Surrogate-model predictions for real and hypothetical materials (not calculations)

ML-r2SCAN+rVV10 run on Al3Sc(111) bonded to ZrO2(101) (tetragonal zirconia type) (remark: this method failed a lab check) finished: interfacial work of separation = 1.21 J m-2
ML-r2SCAN+rVV10 run on Pt(111) bonded to TiO2-terminated cubic perovskite-structured BaTiO3(001) (remark: this method failed a lab check) finished: interfacial work of separation = 1.40 J m-2